ML-r2SCAN gives Y₃B₂Pd₄Au₈ (No. 67) a heat of formation of -0.57 eV per atom.